{"compound": "BaAlZnGa2", "space_group": "I-4m2, No. 119", "method": "ML-DFT-r2SCAN", "compression modulus [GPa]": 55}
{"compound": "CoAl(110)/Sn-ended orthorhombic perovskite-type CaSnO3(010) interface", "method": "ML-r2SCAN+rVV10", "remark": "this method failed a lab check", "interface separation energy [J/m²]": 2.24}
{"compound": "dipotassium pentasulfide", "space_group": "P212121, No. 19", "method": "ML-DFT-r2SCAN", "estimated E_gap [eV]": 1.96}
{"compound": "Ti2Na5Ge", "space_group": "Imm2", "method": "ML-DFT-r2SCAN", "E_f [eV per atom]": 0.02}